A fitted model's guesses (not first-principles results)

[ML-r²SCAN] YTa2N3 in Immm (remark: probably metallic, and in good metals electrons carry most of the heat): κph,min = 1.47 W m⁻¹ K⁻¹
[ML-r²SCAN] Gd₆N₃F₅ in #99 (remark: probably metallic, and in good metals electrons carry most of the heat): κph,min = 0.89 W m⁻¹ K⁻¹
[ML-r²SCAN] BaNi₂Pd₃ in #191 (remark: probably metallic, and in good metals electrons carry most of the heat): κph,min = 0.726 W m⁻¹ K⁻¹
[ML-r2SCAN+rVV10] Ba₂GeAs₂ in #14: κph,min = 0.449 W m⁻¹ K⁻¹
[ML-r²SCAN] alpha-lutetium pyrosilicate: κph,min = 1.28 W m⁻¹ K⁻¹
[ML-r²SCAN] Ba3Sc2CoGe7As2 in P3m1 (remark: probably metallic, and in good metals electrons carry most of the heat): κph,min = 0.615 W m⁻¹ K⁻¹
[ML-r²SCAN] Sr₂Mn₅Ge₃ in #139 (remark: probably metallic, and in good metals electrons carry most of the heat): κph,min = 0.732 W m⁻¹ K⁻¹
[ML-r²SCAN] Pd₅Bi₂ in #12 (remark: probably metallic, and in good metals electrons carry most of the heat): κph,min = 0.523 W m⁻¹ K⁻¹
[ML-r2SCAN+rVV10] ISi₂H₄F₁₆ in #2: κph,min = 0.732 W m⁻¹ K⁻¹
[ML-r²SCAN] CoYPd in #7 (remark: probably metallic, and in good metals electrons carry most of the heat): κph,min = 0.699 W m⁻¹ K⁻¹
[ML-r²SCAN] Ni2Ge in P-62m (remark: probably metallic, and in good metals electrons carry most of the heat): κph,min = 1.13 W m⁻¹ K⁻¹
[ML-r²SCAN] ScVZn₆ in #2 (remark: probably metallic, and in good metals electrons carry most of the heat): κph,min = 0.87 W m⁻¹ K⁻¹
[ML-r²SCAN] KRu(IO₃)₄ in #1: κph,min = 0.617 W m⁻¹ K⁻¹
[ML-r²SCAN] Ti₃Ir₅ in #55 (remark: probably metallic, and in good metals electrons carry most of the heat): κph,min = 1.01 W m⁻¹ K⁻¹
[ML-r²SCAN] Li₃Pd₃Sn₄ in #220 (remark: probably metallic, and in good metals electrons carry most of the heat): κph,min = 0.592 W m⁻¹ K⁻¹
[ML-r²SCAN] Rh4Pt2Zr2Si in I4/mmm (remark: probably metallic, and in good metals electrons carry most of the heat): κph,min = 0.93 W m⁻¹ K⁻¹
[ML-r²SCAN] Y2ZnIn3 in P4/mmm (remark: probably metallic, and in good metals electrons carry most of the heat): κph,min = 0.585 W m⁻¹ K⁻¹
[ML-r²SCAN] Sc3HfO in P4/mmm (remark: probably metallic, and in good metals electrons carry most of the heat): κph,min = 0.85 W m⁻¹ K⁻¹
[ML-r²SCAN] BaCaMg in #74 (remark: probably metallic, and in good metals electrons carry most of the heat): κph,min = 0.320 W m⁻¹ K⁻¹
[ML-r²SCAN] SrGa₃ in #194 (remark: probably metallic, and in good metals electrons carry most of the heat): κph,min = 0.502 W m⁻¹ K⁻¹
[ML-r²SCAN] Ta₃Nb₂Ga₃ in #71 (remark: probably metallic, and in good metals electrons carry most of the heat): κph,min = 0.795 W m⁻¹ K⁻¹
[ML-r²SCAN] Mg₁₄SnGa in #123 (remark: probably metallic, and in good metals electrons carry most of the heat): κph,min = 0.809 W m⁻¹ K⁻¹
[ML-r²SCAN] LaCuNbF in P4/nmm (remark: probably metallic, and in good metals electrons carry most of the heat): κph,min = 0.709 W m⁻¹ K⁻¹
[ML-r²SCAN] AgCd3GaS5 in P1: κph,min = 0.550 W m⁻¹ K⁻¹